Estimates for ideal, clean interfaces

Formula, Method, Remark, Interface separation energy [J/m2]
P21/c Ba2TiO4(001) grown on R-3m NaYS2(10-14), ML-estimated r2SCAN+rVV10, -, 1.02
Fd-3m ScNi2(111) grown on F-43m BAs(110), ML-estimated r2SCAN+rVV10, this method failed a lab check: work of separation, 2.67
Fm-3m Au(100) on Cmce LaOS(201), ML-estimated r2SCAN+rVV10, this method failed a lab check: work of separation, 0.92
Fd-3m C(111) grown on I-42d ZnCN2(110), ML-estimated r2SCAN+rVV10, -, 1.64
Pm-3m PrB6(111) grown on P63/mmc Ti2AlC(0001), ML-estimated r2SCAN+rVV10, -, 3.87
Fm-3m Co(111) on Fm-3m Tl2PtCl6(111), ML-estimated r2SCAN+rVV10, this method failed a lab check: work of separation, 1.35
Ibam SiSe2(010) grown on P63/mmc LaSeF(10-10), ML-estimated r2SCAN+rVV10, -, 0.31
P42/n Zr3Si(100) grown on Cmcm ZrGe2(010), ML-estimated r2SCAN+rVV10, -, 3.46
R-3m CdCl2(0001) grown on Fm-3m Cs2TeBr6(111), ML-estimated r2SCAN+rVV10, -, 0.2
Pm-3m ScRh3(100) grown on Fm-3m SrO(100), ML-estimated r2SCAN+rVV10, this method failed a lab check: work of separation, 1.25
Pnna BiTaO4(010) on Pna21 CdP2(100), ML-estimated r2SCAN+rVV10, -, 0.77
P42/mnm MoO2(001) grown on Pnma Ca2Ge(011), ML-estimated r2SCAN+rVV10, this method failed a lab check: work of separation, 2.05